Sn2Mo (space group P6222, hexagonal)
functional: ML-r²SCAN
estimated band gap Eg: 0.00 eV

Sn2IrPt (space group Pmmn, orthorhombic)
functional: ML-r²SCAN
estimated band gap Eg: 0.00 eV